Surrogate-model predictions

- 3C-silicon carbide, Ge–B defect pair (Ge_Si–B_Si): ML-estimated HSE06 hybrid DFT binding energy (energy released on pairing) for n-type limit, EF = Ec 0 eV
- m-hafnium dioxide, Ni–Ti defect pair (Ni_i–Ti_Hf): surrogate HSE06 hybrid DFT binding energy (energy released on pairing) for Fermi level at the host's own trapped hole's level 0.23 eV
- sapphire (aluminium oxide), N–Li defect pair (N_O–Li_Al): ML-HSE06 hybrid DFT binding energy (energy released on pairing) for neutral defects 2.42 eV